Properties predicted by machine learning for materials that may not exist:

With ML-r²SCAN+rVV10, we obtain for CuSbTeS (Pnma) (for T = 300 K) an isotopically pure lattice thermal conductivity of 1.8 W/(m K).
Calculations on Ba2CaB2O6 (R-3m) (for T = 300 K) with ML-r²SCAN yield an isotopically pure lattice thermal conductivity of 1.9 W/(m K).
Calculations on LaCa2SbO6 (Pc) (for T = 300 K) with ML-r²SCAN yield an isotopically pure lattice thermal conductivity of 2.1 W/(m K).
With ML-r²SCAN, we obtain for Ti8BaRb5FrO20 (Pm) (temperature: 300) a mean lattice thermal conductivity with one isotope of each element at 300 K by the Boltzmann equation in r2SCAN of 1.6 W/(m K).
With ML-r²SCAN, we obtain for La2WO7 (P3) (for T = 300 K) an isotopically pure lattice thermal conductivity of 1.8 W/(m K).
Calculations on AsAlTeO6 (Cmmm) with ML-r²SCAN yield a mean lattice thermal conductivity with one isotope of each element at 300 K by the Boltzmann equation in r2SCAN of 13 W/(m K).
Calculations on InTl8Al7P16 (I-42d) (for T = 300 K) with ML-r²SCAN+rVV10 yield an isotopically pure lattice thermal conductivity of 5 W/(m K).
Calculations on Ga2BeGeP4 (I-42m) (temperature: 300) with ML-r²SCAN+rVV10 yield a mean lattice thermal conductivity with one isotope of each element at 300 K by the Boltzmann equation in r2SCAN of 64 W/(m K).
Calculations on AgCaAsO4 (I-4) (for T = 300 K) with ML-r²SCAN yield an isotopically pure lattice thermal conductivity of 1.3 W/(m K).
With ML-r²SCAN, we obtain for Ag4NiZnGe2Te8 (I-4) a mean lattice thermal conductivity with one isotope of each element at 300 K by the Boltzmann equation in r2SCAN of 0.9 W/(m K).
With ML-r²SCAN+rVV10, we obtain for Ca4SiSnS8 (P-1) (temperature: 300) a mean lattice thermal conductivity with one isotope of each element at 300 K by the Boltzmann equation in r2SCAN of 0.9 W/(m K).
With ML-r²SCAN+rVV10, we obtain for Ba4GeP4 (P-43n) a mean lattice thermal conductivity with one isotope of each element at 300 K by the Boltzmann equation in r2SCAN of 2.1 W/(m K).